Machine-learning estimates, not calculations

| crystal | functional | remark | result |
|---|---|---|---|
| film of orthorhombic PbCl$_{2}$(100) on cubic CdSe(100) | ML-predicted r²SCAN+rVV10 | - | interface separation energy 0.46 J m-2 |
| film of C40 NbGe$_{2}$(10-10) on rhombohedral SrCN$_{2}$(11-20) | ML-predicted r²SCAN+rVV10 | this method failed a lab check: work of separation | interface separation energy 1.03 J m-2 |
| film of hexagonal Re(0001) on hexagonal Mg(10-10) | ML-predicted r²SCAN+rVV10 | - | interface separation energy 2.66 J m-2 |
| film of cubic ScSb(100) on monoclinic TaSb$_{2}$(20-1) | ML-predicted r²SCAN+rVV10 | - | interface separation energy 0.78 J m-2 |
| R-3m LiPb(01-12) on Pa-3 PdAs2(110) | ML-predicted r²SCAN+rVV10 | - | interface separation energy 1.17 J m-2 |
| film of cubic NiAl(110) on tetragonal BaHfN$_{2}$(001) | ML-predicted r²SCAN+rVV10 | this method failed a lab check: work of separation | interface separation energy 1.13 J m-2 |
| P63mc MoN(10-10) on Fm-3m NiSi2(110) | ML-predicted r²SCAN+rVV10 | - | interface separation energy 2.89 J m-2 |
| film of tetragonal CuAl$_{2}$(110) on zinc-blende ZnTe(111)B | ML-predicted r²SCAN+rVV10 | this method failed a lab check: work of separation | interface separation energy 0.9 J m-2 |
| Sn-terminated orthorhombic perovskite-structured SrSnO$_{3}$(010)/Mo(110) interface | ML-predicted r²SCAN+rVV10 | this method failed a lab check: a work of adhesion's change between two substrates | work of interfacial separation per unit area 3.01 J m-2 |
| R-3m Bi3Se4(0001) on Pnma Ni3B(010) | ML-predicted r²SCAN+rVV10 | - | interface separation energy 2.31 J m-2 |
| Fd-3m LaPt2(110) on Pm-3m Cu3Au(100) | ML-predicted r²SCAN+rVV10 | - | interface separation energy 2.92 J m-2 |
| film of hexagonal LaZn$_{5}$(0001) on rhombohedral InSe(0001) | ML-predicted r²SCAN+rVV10 | this method failed a lab check: work of separation | interface separation energy 0.54 J m-2 |
| film of orthorhombic PtGe$_{2}$(110) on tetragonal PbClF(001) | ML-predicted r²SCAN+rVV10 | this method failed a lab check: work of separation | interface separation energy 0.33 J m-2 |
| film of hexagonal C(0001) on C15 LuIr$_{2}$(111) | ML-predicted r²SCAN+rVV10 | - | interface separation energy 1 J m-2 |
| TiO2-terminated cubic perovskite-structured BaTiO$_{3}$(001)/CuZn(110) interface | ML-predicted r²SCAN+rVV10 | this method failed a lab check: a work of adhesion's change between two substrates | work of interfacial separation per unit area 1.1 J m-2 |
| P63/mmc AuSn(10-11) on Fm-3m Co2MnGa(110) | ML-predicted r²SCAN+rVV10 | - | interface separation energy 2.38 J m-2 |